Machine-learning estimates, not calculations

Task: estimate the estimated r2SCAN+rVV10 result for Pm-3m BaSnO3(100) on P-421m BaTe3(001).
Answer: ideal work of separation 0.37 J m⁻²

Q: What does estimated r2SCAN+rVV10 give for cubic CoAl (110) on hexagonal Sc5Ge3 (0001)?
A: The ideal work of separation is 2.73 J m⁻².

Q: What does estimated r2SCAN+rVV10 give for hexagonal WB2 (0001) on cubic Nb3Ge (100)?
A: The ideal work of separation is 4.87 J m⁻².

Q: What does estimated r2SCAN+rVV10 give for Pnma Nb2C(100) on I4/mmm Ca4Bi2O(001) (remark: this method failed a lab check: work of separation)?
A: The ideal work of separation is 1.87 J m⁻².

Task: estimate the estimated r2SCAN+rVV10 result for hexagonal NiSb (10-10) on trigonal Ta2C (10-10).
Answer: ideal work of separation 3.5 J m⁻²

Task: estimate the estimated r2SCAN+rVV10 result for orthorhombic PdGe (111) on hexagonal TaB2 (0001).
Answer: ideal work of separation 3.91 J m⁻²

Q: What does estimated r2SCAN+rVV10 give for cubic NbC (100) on cubic ZrC (100)?
A: The ideal work of separation is 1.76 J m⁻².

Q: What does estimated r2SCAN+rVV10 give for I4/mcm Pt3Ge(101) on P-6m2 WC(10-10)?
A: The ideal work of separation is 3.49 J m⁻².

Task: estimate the estimated r2SCAN+rVV10 result for hexagonal NbN (10-11) on tetragonal AlInP2 (112) [zincblende (110)] (remark: this method failed a lab check: work of separation).
Answer: ideal work of separation 2.49 J m⁻²

Task: estimate the estimated r2SCAN+rVV10 result for cubic RhSi (111) on tetragonal LuPO4 (100) (remark: this method failed a lab check: work of separation).
Answer: ideal work of separation 0.77 J m⁻²

Task: estimate the estimated r2SCAN+rVV10 result for cubic CoSi2 (110) on hexagonal close-packed Lu (10-10).
Answer: ideal work of separation 3.66 J m⁻²

Task: estimate the estimated r2SCAN+rVV10 result for orthorhombic BaAg2 (011) on orthorhombic CaH2 (001) (remark: this method failed a lab check: work of separation).
Answer: ideal work of separation 1.07 J m⁻²

Q: What does estimated r2SCAN+rVV10 give for body-centered cubic Mo (100) on fcc Cu (100)?
A: The ideal work of separation is 3.69 J m⁻².

Q: What does estimated r2SCAN+rVV10 give for the Ni (001)–GaN (11−20) interface (remark: this method failed its lab check)?
A: The ideal work of separation is 2.69 J m⁻².

Task: estimate the estimated r2SCAN+rVV10 result for Pnma Cr3C2(001) on P-3m1 MgBr2(0001) (remark: this method failed a lab check: work of separation).
Answer: ideal work of separation 0.38 J m⁻²

Q: What does estimated r2SCAN+rVV10 give for trigonal ZrTe2 (0001) on orthorhombic YGe (001)?
A: The ideal work of separation is 0.86 J m⁻².

Q: What does estimated r2SCAN+rVV10 give for Fm-3m PrH2(111) on Pnma BaCu2S2(100) (remark: this method failed a lab check: work of separation)?
A: The ideal work of separation is 1.52 J m⁻².

Q: What does estimated r2SCAN+rVV10 give for orthorhombic YGe3 (001) on cubic Co2MnGa (111)?
A: The ideal work of separation is 3.6 J m⁻².

Q: What does estimated r2SCAN+rVV10 give for Pm-3m ScPd3(100) on P42/mmc PtS(101) (remark: this method failed a lab check: work of separation)?
A: The ideal work of separation is 2.67 J m⁻².

Q: What does estimated r2SCAN+rVV10 give for fcc Cu (100) on cubic PbTe (110) (remark: this method failed a lab check: work of separation)?
A: The ideal work of separation is 1.28 J m⁻².

Q: What does estimated r2SCAN+rVV10 give for cubic HfB12 (110) on half-Heusler TaRuSb (110) (remark: this method failed a lab check: work of separation)?
A: The ideal work of separation is 3.71 J m⁻².

Q: What does estimated r2SCAN+rVV10 give for P3121 Te(10-10) on P63mc InN(10-10)?
A: The ideal work of separation is 0.95 J m⁻².

Q: What does estimated r2SCAN+rVV10 give for P63/mmc Cr2AlC(0001) on Pmn21 Cu2MgSiS4(010) (remark: this method failed a lab check: work of separation)?
A: The ideal work of separation is 1.99 J m⁻².

Task: estimate the estimated r2SCAN+rVV10 result for hexagonal Co (0001) on trigonal CaMg2N2 (0001) (remark: this method failed a lab check: work of separation).
Answer: ideal work of separation 1.35 J m⁻²